Estimates, from a fitted model

# ML-estimated refraction index; ML-estimated room-temperature thermal conductivity [W/(cm K)]; ML-estimated incompressibility [GPa]; ML-estimated volume per atom [Å³]; ML-estimated Debye temperature [K]
Cd2Sb2Zn = 4.2 0.0116 46.2 26.4 166
CaIF (P4/nmm, No. 129) = 1.9 0.0231 24.2 24.8 207
RbZnBr3 = 1.7 0.0053 13.5 32.6 132
CoSe3Ti = 3.3 0.0221 49.9 19.32 244
Na4SeO5 (C2/c, No. 15) = 1.6 0.0238 53 12.62 425
Li2CaZrF8 = 1.5 0.0250 63 11.53 445
Mn2TcSeO8 = 1.9 0.0172 56 13.64 327
Eu11TeI12Cl3O8 = 2.3 0.0121 33.2 27.6 162
HgI0.9Cl0.1 = 2.5 0.00393 16.3 34.8 97.9
Fe3Ga5O12 = 2.2 0.074 199 10.41 582
Sr2GeSe3F2 = 2.2 0.0129 44.0 22.4 249
Eu2PtTe2S2O14 = 1.9 0.0251 57 14.07 288
BeSnAs2 (I-42d) = 3.6 0.109 70 21.8 347
Ba4Fe3B3GeO15 = 1.9 0.0260 99 13.32 399
Sb0.22Bi0.78SeI = 3.6 0.0059 22.8 32.0 129
Ho2Zn4N6C = 2.4 0.0285 128 12.62 386